Machine-learning estimates, not calculations

According to ML-predicted HSE06, a palladium atom occupying a germanium lattice site paired with a fluorine atom occupying a germanium lattice site (Pd(Ge)–F(Ge)) in zinc-blende SiGe (space group F-43m, No. 216) (long-range-ordered alloy) has an Eb (F(Ge)⁺ + Pd(Ge)⁰ ⇌ (F(Ge)–Pd(Ge))⁺, positive if bound) of 1.16 eV. According to ML-HSE06, a phosphorus atom occupying a carbon lattice site paired with a germanium atom occupying a silicon lattice site (P(C)–Ge(Si)) in 3C-SiC (space group F-43m, No. 216) has an Eb (Fermi energy at the valence band edge, positive if bound) of -0.05 eV. According to ML-predicted HSE06, an iron interstitial defect paired with a fluorine atom occupying an oxygen lattice site (Fe(i)–F(O)) in B1 MgO (remark: shallow levels aren't counted) has a (+/0) thermodynamic transition level above the valence band edge of 6.34 eV. According to ML-estimated r2SCAN, migration of the hafnium interstitial in CdTe (space group F-43m, No. 216) (zinc-blende, q = +1) has a migration barrier of 1.15 eV. At the ML-r2SCAN level, migration of the titanium interstitial in BeO (space group P6_3mc, No. 186) (wurtzite, q = +3) shows a migration barrier of 1.92 eV. At the ML-HSE06 level, a tungsten atom occupying a hafnium lattice site paired with an aluminum atom occupying a zirconium lattice site (W(Hf)–Al(Zr)) in ZrHfO4 (space group Pc, No. 7) (long-range-ordered alloy) (remark: shallow levels aren't counted) shows a (4-/5-) thermodynamic transition level above the valence band edge of 5.4 eV. At the ML-HSE06 level, a tungsten atom occupying an aluminum lattice site paired with a silicon atom occupying an aluminum lattice site (W(Al)–Si(Al)) in α-Al2O3 shows an Eb (Fermi energy at the conduction band edge, positive if bound) of 0.33 eV. At the estimated HSE06 level, Si on O's site next to interstitial F in monoclinic HfO2 (space group P21/c) shows an Eb (Fermi energy at mid-gap, positive if bound) of 2.27 eV. According to estimated HSE06, a vacant oxygen site paired with a selenium atom occupying an oxygen lattice site (Va(O)–Se(O)) in bixbyite In2O3 (remark: shallow levels aren't counted) has a (8+/6+) thermodynamic transition level above the valence band edge of 0.06 eV. According to ML-HSE06, vacancy-mediated bromine diffusion on the oxygen sublattice in ZnO (space group P6_3mc, No. 186) (wurtzite, q = +3) has a migration barrier of 1.69 eV. According to ML-HSE06, a titanium atom occupying a gallium lattice site paired with a scandium atom occupying a gallium lattice site (Ti(Ga)–Sc(Ga)) in α-GaN (remark: shallow levels aren't counted) has a (+/0) thermodynamic transition level below the conduction band edge of 0.35 eV. According to surrogate HSE06, Ag on Si's site next to Y on Hf's site in HfSiO4 (space group I41/amd) has an Eb (neutral pair from neutral constituents, positive if bound) of 0.89 eV. According to ML-estimated HSE06, a nitrogen atom occupying a fluorine lattice site paired with an iodine atom occupying a fluorine lattice site (N(F)–I(F)) in fluorite CaF2 (remark: shallow levels aren't counted) has a (0/-) thermodynamic transition level above the valence band edge of 4.71 eV. According to ML-predicted HSE06, C on O's site next to N on O's site in beta-Ga2O3 (space group C2/m) has an Eb (C(O)⁴⁺ + N(O)⁺ ⇌ (C(O)–N(O))⁵⁺, positive if bound) of 0.79 eV. According to ML-estimated HSE06, interstitial Cr next to interstitial Mn in diamond cubic Si (space group Fd-3m) (remark: shallow levels aren't counted) has a (2+/+) thermodynamic transition level below the conduction band edge of 0.77 eV. According to ML-r2SCAN, Se migration by the vacancy mechanism in TiO2 (space group P42/mnm) (rutile, on O's site, paired with a vacancy of O, charge +2) has a migration barrier of 1.81 eV. According to estimated HSE06, a manganese interstitial defect paired with a scandium atom occupying a copper lattice site (Mn(i)–Sc(Cu)) in Cu2O (space group Pn-3m, No. 224) has an Eb (Sc(Cu)⁺ + Mn(i)⁰ ⇌ (Sc(Cu)–Mn(i))⁺, positive if bound) of 0.84 eV. At the ML-predicted HSE06 level, Ge on Si's site next to Sc on Si's site in β-Si3N4 (space group P63/m) shows an Eb (Fermi energy at mid-gap, positive if bound) of -0.06 eV. At the estimated HSE06 level, a vacant nitrogen site paired with a carbon atom occupying an aluminum lattice site (Va(N)–C(Al)) in 2H-AlN (remark: shallow levels aren't counted) shows a (0/-) thermodynamic transition level above the valence band edge of 4.34 eV. At the estimated HSE06 level, Cl on O's site next to interstitial O in hexagonal La2O3 (space group P-3m1) shows an Eb (Cl(O)⁺ + O(i)²⁻ ⇌ (Cl(O)–O(i))⁻, positive if bound) of 0.83 eV. According to surrogate HSE06, a beryllium interstitial defect paired with phosphorus at a substitutional site (Be(i)–P(C)) in cubic diamond (C) has an Eb (neutral pair from neutral constituents, positive if bound) of 0.84 eV. At the ML-predicted HSE06 level, a hydrogen interstitial defect paired with a silicon atom occupying a zirconium lattice site (H(i)–Si(Zr)) in monoclinic ZrO2 (space group P2_1/c, No. 14) shows an Eb (Si(Zr)⁰ + H(i)⁺ ⇌ (Si(Zr)–H(i))⁺, positive if bound) of 0.7 eV. At the surrogate HSE06 level, a carbon interstitial defect paired with an yttrium atom occupying a gallium lattice site (C(i)–Y(Ga)) in ZB GaAs (remark: shallow levels aren't counted) shows a (0/-) thermodynamic transition level above the valence band edge of 1.1 eV. At the surrogate HSE06 level, migration of the nitrogen interstitial in SnO2 (space group P4_2/mnm, No. 136) (rutile, q = -1) shows a migration barrier of 1.68 eV. At the ML-predicted HSE06 level, a sodium interstitial defect paired with an yttrium atom occupying a zinc lattice site (Na(i)–Y(Zn)) in ZnGaInO4 (space group P2/m, No. 10) (long-range-ordered alloy) shows an Eb (Y(Zn)⁺ + Na(i)⁺ ⇌ (Y(Zn)–Na(i))²⁺, positive if bound) of -0.27 eV. According to ML-predicted HSE06, zinc at a substitutional site paired with arsenic at a substitutional site (Zn(Ge)–As(Ge)) in alpha-Ge has an Eb (As(Ge)⁺ + Zn(Ge)²⁻ ⇌ (As(Ge)–Zn(Ge))⁻, positive if bound) of 0.87 eV. At the ML-HSE06 level, a selenium atom occupying an oxygen lattice site paired with a lutetium atom occupying a strontium lattice site (Se(O)–Lu(Sr)) in tetragonal TiSrO3 (space group I4/mcm, No. 140) shows an Eb (neutral pair from neutral constituents, positive if bound) of 0.05 eV. At the ML-HSE06 level, a lithium interstitial defect paired with a chlorine interstitial defect (Li(i)–Cl(i)) in α-quartz GeO2 (remark: shallow levels aren't counted) shows a (+/0) thermodynamic transition level above the valence band edge of 2.65 eV. At the estimated HSE06 level, a tellurium atom occupying a phosphorus lattice site paired with a rhenium atom occupying a gallium lattice site (Te(P)–Re(Ga)) in zinc-blende GaP shows an Eb (Re(Ga)⁰ + Te(P)⁺ ⇌ (Re(Ga)–Te(P))⁺, positive if bound) of 0.38 eV. At the ML-predicted HSE06 level, a fluorine interstitial defect paired with a carbon atom occupying a tungsten lattice site (F(i)–C(W)) in 2H-WSe2 shows an Eb (C(W)⁰ + F(i)⁻ + h⁺ ⇌ (C(W)–F(i))⁰, positive if bound) of 0.4 eV. At the ML-predicted HSE06 level, a strontium atom occupying a lanthanum lattice site paired with a manganese atom occupying an aluminum lattice site (Sr(La)–Mn(Al)) in rhombohedral AlLaO3 shows an Eb (Mn(Al)²⁺ + Sr(La)⁻ ⇌ (Mn(Al)–Sr(La))⁺, positive if bound) of 0.44 eV. At the ML-estimated HSE06 level, migration of the vanadium interstitial in ZnS (space group F-43m, No. 216) (zinc-blende, q = +2) shows a migration barrier of 1.35 eV.